ML-r²SCAN predicts that CaSiP2 (space group I-42d) has an electron effective mass along c of 0.63 m_0.